Surrogate-model predictions

crystal & method & remark & interfacial work of separation [J m-2] \\
\hline
InTaO4(110) (P2/c) on top of SiS2(010) (Ibam) & estimated r2SCAN+rVV10 & - & 0.35 \\
Ir2Si(100) (Pnma) on top of TiAl3(001) (I4/mmm) & estimated r2SCAN+rVV10 & - & 5.51 \\
Cu(100) (Fm-3m) on top of CoGe(001) (C2/m) & estimated r2SCAN+rVV10 & - & 3.08 \\
PrScO3(100) (Pnma) on top of AlP(110) (F-43m) & estimated r2SCAN+rVV10 & - & 1.91 \\
Ta5B6(010) (Cmmm) on top of TiGe2(001) (Fddd) & estimated r2SCAN+rVV10 & - & 3.6 \\
Nb5Ge3(101) (I4/mcm) on top of MoO2(101) (P4_2/mnm) & estimated r2SCAN+rVV10 & - & 3.3 \\
NbP(001) (I4_1md) on top of NiS(11-20) (R3m) & estimated r2SCAN+rVV10 & - & 3.22 \\
Re(0001)/WC-terminated W2C(110) (ζ-Fe2N type) interface & estimated r2SCAN+rVV10 & this method has passed no lab check, and failed one on pairs that react & 5 \\
TiN(001) on WO3(010) (monoclinic tungsten trioxide structure) & estimated r2SCAN+rVV10 & this method failed a lab check: a work of adhesion's change between two substrates & 1.24 \\
CoSi2(111) (Fm-3m) on top of ZrSe2(0001) (P-3m1) & estimated r2SCAN+rVV10 & this method failed a lab check: work of separation & 0.61 \\
MoC(10-10) (P-6m2) on top of CrB4(100) (Pnnm) & estimated r2SCAN+rVV10 & - & 5.47 \\
Cs2PtCl6(110) (Fm-3m) on top of Sc2Te3(001) (Fddd) & estimated r2SCAN+rVV10 & - & 0.27 \\